Predictions of a model fitted to DFT for possibly hypothetical materials (not first-principles results).

## BeB2Te4 in No. 82
ML-r2SCAN+rVV10 results
heat of formation: 0.0 eV atom⁻¹

## Ca6Sc2Al4O15 in No. 11
ML-DFT (r2SCAN) results
heat of formation: -3.4 eV atom⁻¹

## Ge8Mo15O60(CrO4) in No. 8
ML-rev-vdW-DF2 results
heat of formation: -1.9 eV atom⁻¹

## Er2U3In4Cu2Pd3 in P3
ML-DFT (r2SCAN) results
heat of formation: -0.5 eV atom⁻¹

## Y3GeS6 in No. 36
ML-DFT (r2SCAN) results
heat of formation: -1.8 eV atom⁻¹

## YScV4In11Rh21 in No. 143
ML-DFT (r2SCAN) results
heat of formation: -0.5 eV atom⁻¹

## Hf6Zn6Se in No. 227
ML-DFT (r2SCAN) results
heat of formation: -0.4 eV atom⁻¹

## HoZr6Si6 in No. 193
ML-DFT (r2SCAN) results
heat of formation: -0.9 eV atom⁻¹